Estimates, from a fitted model

Columns: ML-estimated lattice parameter c [ångströms]; ML-estimated bulk modulus [GPa]
Nb$_3$Se$_{12}$Ag [P4/mnc], 8.9 34.7
Al$_3$SmK$_3$B$_{12}$S$_{12}$I [P6$_3$22], 13.1 29.5
GaCl [P42/ncm], 8.8 17.4
chromium(III) hydride [R-3], 7.5 60
Y$_4$Cl$_6$O [P6$_3$mc], 11.0 42.0
ZrAs$_{1.5}$Se$_{0.5}$ [P4/nmm], 8.8 114
Rb$_2$H$_6$IrO$_6$ [P-3], 5.5 27.6
GaPdYb [P-62m], 4.95 88
Ir$_5$Sc [P6/mmm], 4.15 272
Ho2Au5Br21 [P41212], 11.4 12.2
Ti$_{0.36}$Nb$_{0.64}$S$_2$ [R3m], 17.2 56
Li3DyAs2 [P-3m1], 6.6 53
YSb1.94Al0.06 [P6/mmm], 7.1 62
La0.52Pb0.48CdSe3 [R-3c], 16.5 48.2
SrCo$_{1.87}$Ni$_{0.13}$As$_2$ [I4/mmm], 12.2 65
PdYbSe [P-62m], 5.8 87
Rb$_2$SeW$_3$O$_{12}$ [P31c], 10.6 49.4
Pd$_8$In$_2$Te [P4/mmm], 8.7 142
BaSi0.08Na0.92H3Pd [P63/mmc], 7.3 33.3
Ba8Sn3Sb5 [I4/mmm], 13.9 30.2
BeIrTb [P-62m], 4.49 129
Tm$_2$Mg$_3$O$_5$H$_2$ [I4/mmm], 10.8 123
Cs0.85K0.15Er6CI12 [R-3], 17.6 19.7
Ge$_{1.5423}$Si$_{0.0477}$Bi$_{1.94}$Te$_5$ [P-3m1], 21.6 36.4